These calculated values have been blurred a little, so none is exact

Task: estimate the approximate HSE06 hybrid DFT result for the (Li(Be)–Hᵢ) defect complex in bromellite (BeO).
Answer: binding energy (positive if they attract) (between neutral defects) 6.63 eV

Q: What does approximate HSE06 hybrid DFT give for the (La(Hf)–Y(Hf)) defect complex in m-HfO₂ (remark: the host may rearrange around La_Hf–Y_Hf(0))?
A: The binding energy (positive if they attract) (between neutral defects) is 0.87 eV.

Q: What does approximate HSE06 hybrid DFT give for the (Fe(Ga)–Beᵢ) defect complex in wurtzite GaN?
A: The binding energy (positive if they attract) (Fe_Ga(-1) + Be_i(+2) → Fe_Ga–Be_i(+1)) is 1.96 eV.

Task: estimate the approximate HSE06 hybrid DFT result for the (C(Al)–Ca(Al)) defect complex in corundum (Al₂O₃) (remark: C_Al–Ca_Al(-4) has rearranged away from the named sites; the host may rearrange around C_Al–Ca_Al(-4); C_Al–Ca_Al(-4) may not be converged; C_Al–Ca_Al(-6) can rearrange into a lower defect; C_Al–Ca_Al(-6) has rearranged away from the named sites; the host may rearrange around C_Al–Ca_Al(-6); C_Al–Ca_Al(-6) may not be converged).
Answer: transition level above valence band (-4/-6) 7.24 eV